Estimated by a model fitted to DFT

At the ML-estimated HSE06 level, Cd on In's site next to Sc on In's site in cubic In2O3 shows a binding energy (positive if they attract) (Cd_In(-1) + Sc_In(0) → Cd_In–Sc_In(-1)) of 0.07 eV.
According to ML-predicted HSE06, one Sb atom in place of a host Al atom and the In-on-Al substitution side by side in corundum (Al2O3) has an energy released by the reaction In_Al(0) + Sb_Al(0) → In_Al–Sb_Al(0) of 0.18 eV.
At the ML-estimated HSE06 level, Be on the Hf sublattice as a nearest neighbour of S on the O sublattice in baddeleyite-type HfO2 shows a binding energy evaluated at the host's own trapped hole's level of 3.61 eV.
At the ML-estimated HSE06 level, the W_Hf-Na_i pair in Hf0.5Zr0.5O2 in hafnia's polar orthorhombic form, with Hf and Zr in alternate (001) planes (remark: shallow levels aren't counted) shows a -2/-3 level relative to the VBM of 5.17 eV.
According to ML-estimated HSE06, silicon replacing a titanium atom next to yttrium substituting for titanium in rutile TiO2 (remark: shallow levels aren't counted) has a +1/0 thermodynamic level (from VBM) of 0.47 eV.
At the ML-predicted HSE06 level, Sb in place of one Si atom beside Ag replacing a Si atom in diamond cubic Si (Fd-3m) shows a binding energy in the neutral charge state of 1.12 eV.
According to estimated HSE06, substitutional P on the Si site paired with the Sc-on-Si substitution at nearest-neighbour distance in β-Si3N4 has a neutral complex dissociation energy of 5.1 eV.
According to ML-predicted HSE06, substitutional Cl on the C sublattice next to Pt in place of one Si atom in 4H-SiC (P63mc) has an energy released by the reaction Cl_C(+1) + Pt_Si(-1) → Cl_C–Pt_Si(0) of 3.41 eV.
At the ML-predicted HSE06 level, one C atom in an interstitial position next to one Mn atom in place of a host Ga atom in β-Ga2O3 (remark: shallow levels aren't counted) shows a (+3/+2) level measured from the valence band maximum of 0.74 eV.